Machine-learning estimates, not calculations

baddeleyite-type HfO2, Hf on O's site next to Sn on Hf's site by estimated HSE06 -> binding energy of the -2 complex 1.99 eV
α-Al2O3, La_Al-S_O pair by ML-HSE06 -> binding energy with the Fermi level at the conduction band's bottom 0.35 eV
wurtzite GaN [P63mc], substitutional Zn on the Ga site next to Sr substituting for Ga by ML-predicted HSE06 -> binding energy (positive if they attract) (between neutral defects) 0.72 eV